# Surrogate-model predictions for materials that may not exist (not simulated directly)

56.7BaO-32.2TiO2-11.1Al2O3 glass (mol%) by ML-r2SCAN+rVV10 (remark: a learned potential made the glass) -> per-atom formation energy -3.28 eV/atom
amorphous Sn55Si29In9Zn7 oxide by ML-r2SCAN+rVV10 (remark: a learned potential made the glass) -> per-atom formation energy -2.06 eV/atom
79WO3-14TiO2-5ZrO2-2SiO2 glass (mol%) by ML-r2SCAN+rVV10 (remark: a learned potential made the glass) -> per-atom formation energy -2.40 eV/atom
63SiO2-29.5B2O3-7.5P2O5 glass (mol%) by ML-r2SCAN+rVV10 (remark: a learned potential made the glass) -> per-atom formation energy -2.70 eV/atom
81HfO2-19Nb2O5 glass (mol%) by ML-r2SCAN+rVV10 (remark: a learned potential made the glass) -> per-atom formation energy -3.44 eV/atom
amorphous Ti42Pb39Ga19 oxide by ML-r2SCAN+rVV10 (remark: a learned potential made the glass) -> per-atom formation energy -2.44 eV/atom
88.6HfO2-8.1Y2O3-3.2ZrO2 glass (mol%) by ML-r2SCAN+rVV10 (remark: a learned potential made the glass) -> per-atom formation energy -3.76 eV/atom
93SiO2-7GeO2 glass (mol%) by ML-r2SCAN+rVV10 (remark: a learned potential made the glass) -> per-atom formation energy -2.88 eV/atom
amorphous Si70Ga24Al6 oxynitride with 37% N by ML-r2SCAN+rVV10 (remark: a learned potential made the glass) -> per-atom formation energy -2.01 eV/atom
Ge22Te39Sb39 glass by ML-r2SCAN+rVV10 (remark: a learned potential made the glass) -> per-atom formation energy 0.07 eV/atom
amorphous Ta48Si27Zr25 oxide by ML-r2SCAN+rVV10 (remark: a learned potential made the glass) -> per-atom formation energy -3.14 eV/atom
non-crystalline Mo27B40Ta33 by ML-r²SCAN (remark: a learned potential made the glass) -> per-atom formation energy -0.23 eV/atom
non-crystalline Fe72Nb18P10 by ML-r²SCAN (remark: a learned potential made the glass) -> per-atom formation energy -0.02 eV/atom
As6P66Te28 glass by ML-r2SCAN+rVV10 (remark: a learned potential made the glass) -> per-atom formation energy 0.16 eV/atom
Si0.79Ca0.21O0.632N0.772 glass by ML-r2SCAN+rVV10 (remark: a learned potential made the glass) -> per-atom formation energy -1.98 eV/atom
67.4ZrO2-16.3Al2O3-16.3HfO2 glass (mol%) by ML-r2SCAN+rVV10 (remark: a learned potential made the glass) -> per-atom formation energy -3.56 eV/atom
Si0.64La0.36O1.129N0.461 glass by ML-r2SCAN+rVV10 (remark: a learned potential made the glass) -> per-atom formation energy -2.71 eV/atom
47HfO2-38ZnO-15SiO2 glass (mol%) by ML-r2SCAN+rVV10 (remark: a learned potential made the glass) -> per-atom formation energy -2.96 eV/atom
23.5Al2O3-39.5TiO2-37ZnO glass (mol%) by ML-r2SCAN+rVV10 (remark: a learned potential made the glass) -> per-atom formation energy -2.85 eV/atom
As30Si24In46 glass by ML-r2SCAN+rVV10 (remark: a learned potential made the glass) -> per-atom formation energy -0.14 eV/atom
74.2ZrO2-25.8Bi2O3 glass (mol%) by ML-r2SCAN+rVV10 (remark: a learned potential made the glass) -> per-atom formation energy -2.78 eV/atom
non-crystalline Ta48Zn42Zr10 by ML-r²SCAN (remark: a learned potential made the glass) -> per-atom formation energy 0.09 eV/atom
non-crystalline Fe53Co30B14Ta3 by ML-r²SCAN (remark: a learned potential made the glass) -> per-atom formation energy 0.04 eV/atom
C53B28N14H5 glass (2.664 g/cc) by ML-r2SCAN+rVV10 (remark: a learned potential made the glass) -> per-atom formation energy 0.14 eV/atom
non-crystalline Fe73Y11Ta16 by ML-r²SCAN (remark: a learned potential made the glass) -> per-atom formation energy 0.15 eV/atom
52ZrO2-32TeO2-16TiO2 glass (mol%) by ML-r2SCAN+rVV10 (remark: a learned potential made the glass) -> per-atom formation energy -2.78 eV/atom
S22Se72Ti6 glass by ML-r2SCAN+rVV10 (remark: a learned potential made the glass) -> per-atom formation energy -0.01 eV/atom
Ge23Sb12Te60Se5 glass by ML-r2SCAN+rVV10 (remark: a learned potential made the glass) -> per-atom formation energy 0.03 eV/atom
52.9SiO2-26.5K2O-20.6B2O3 glass (mol%) by ML-r2SCAN+rVV10 (remark: a learned potential made the glass) -> per-atom formation energy -2.67 eV/atom
amorphous Ge26Te26Se41S7 by ML-r2SCAN+rVV10 (remark: a learned potential made the glass) -> per-atom formation energy -0.11 eV/atom
Sb37Ge15Te48 glass by ML-r2SCAN+rVV10 (remark: a learned potential made the glass) -> per-atom formation energy 0.06 eV/atom
Ge52Sn13Te21Se14 glass by ML-r2SCAN+rVV10 (remark: a learned potential made the glass) -> per-atom formation energy 0.00 eV/atom